formula  symmetry  theory  F_vib(100 K) [meV atom⁻¹]
Ga4SbAs3  Amm2  ML-r²SCAN+rVV10  27.0
K6Nb2Ga2S10O5  Pca21  ML-r²SCAN+rVV10  40.6
KBa2P5O15  Pc, no. 7  ML-r²SCAN  87.7
SiAg2GeS5  P2_1, no. 4  ML-r²SCAN  34.5
TiFeSi  Pnma, no. 62  ML-r²SCAN  49.6
Sr2CaGe2O7  P-421m  ML-r²SCAN  60.0
NaFeMo2O8  C2/c  ML-r²SCAN  66.2
AgCrSnSe2S2  Imm2, no. 44  ML-r²SCAN  28.0
BiTaO4  Pnc2  ML-r²SCAN  56.7
K3Sb2W3Br3O12  P2_1/c, no. 14  ML-r²SCAN  50.4
FeW2O6  P-31m, no. 162  ML-r²SCAN  66.6
alpha-Gd2Mo3O12  -  ML-r²SCAN  67.7